Every entry in this file is a machine-learned estimate of what the listed functional would return, not a calculated or measured result. Some random noise has been added.

What does surrogate HSE06 give for the binding energy (energy released when two neutral defects form a neutral pair) of the Pd_i defect paired with an extra W atom between lattice sites at nearest-neighbour distance in rutile TiO2? about 0.3 eV.
Property: binding energy (cost of moving the two defects far apart, all species neutral); system: Bi substituting for Cd in the first coordination shell of one As atom in place of a host Cd atom in zinc-blende CdTe; surrogate HSE06 value: about 0.7 eV.
Evaluating the pair binding energy (energy of the isolated neutral defects minus that of the neutral pair) for Cr on the Ca sublattice in the first coordination shell of Sb substituting for F in fluorite CaF2 with surrogate HSE06 gives 6.0 eV.
The surrogate HSE06 functional places the defect-pair binding energy for litharge-type SnO with interstitial Na sitting right next to Si substituting for O (remark: all defects neutral) at 0.93 eV.
With the surrogate HSE06 functional, the binding energy for the 1NN complex of one Ru atom in an interstitial position with a single Cl atom replacing O in HfSiO4 (remark: all defects neutral) works out to -0.3 eV.
The pair dissociation energy (energy needed to split the neutral pair into isolated neutral defects) that surrogate HSE06 assigns to Y on the Si sublattice and a single F interstitial on neighbouring sites in SiC (F-43m) is about 1.2 eV.
For the nearest-neighbour configuration of H occupying one Te site and an interstitial Fe atom in CdTe, the pair stabilization energy (energy saved by combining two neutral defects into a neutral complex) expected from surrogate HSE06 is about 1.68 eV.
Surrogate HSE06 predicts the pair binding energy (neutral charge states, negative if unbound) for zircon, ZrSiO4 with a single S interstitial sitting right next to Sr on the Si sublattice to be 4.4 eV.
Surrogate HSE06 puts the pair binding strength (energy by which the neutral pair lies below its separate neutral constituents) for an empty Zr lattice site with Sr on the Si sublattice as its nearest neighbour in ZrSiO4 at 3.3 eV.
Our surrogate HSE06 estimate of the defect binding energy (pair and separate parts all uncharged, positive means bound) for a vacancy left by a missing Si atom and Br substituting for O on neighbouring sites in zircon, ZrSiO4 is 9.1 eV.
The surrogate HSE06 number for the neutral-pair binding energy (positive when the pair is more stable than its separate neutral parts) of Pd on the Zn sublattice immediately neighbouring Se at a site normally held by S in zinc-blende ZnS is 0.87 eV.
Checked the surrogate HSE06 pair stabilization energy (energy saved by combining two neutral defects into a neutral complex) for a defect pair in SiC (P63mc) with Mg on the Si sublattice next to Ru substituting for Si and got 0.3 eV.
For the nearest-neighbour pair of one P atom in place of a host Al atom and a vacant Al site in Al2O3 (R-3c) (remark: all defects neutral), the pair binding energy at the surrogate HSE06 level of theory is 8.5 eV.
For the binding energy of the nearest-neighbour pair of a single Br atom replacing O and the Cr_Sn substitutional defect in rutile SnO2 (remark: all defects neutral), surrogate HSE06 yields 2.9 eV.
The predicted binding energy (energy released when two neutral defects form a neutral pair) for an interstitial Zn atom with the P-on-Si substitution as its nearest neighbour in zircon, ZrSiO4, using surrogate HSE06, is 0.4 eV.
The defect-defect binding energy that surrogate HSE06 assigns to an interstitial C atom taken up by a vacancy left by a missing Ce atom in fluorite CeO2 (remark: all defects neutral) is 3.4 eV.
